Machine-learning estimates for known or invented materials (not calculations)

ML-r²SCAN run on Sc-Fe-Co-Sn compound ScFeCo2Sn in P4/mmm, #123 finished: predicted energy gap = 0.00 eV
ML-r²SCAN run on Li2PdH4 in Cmce finished: predicted energy gap = 0.11 eV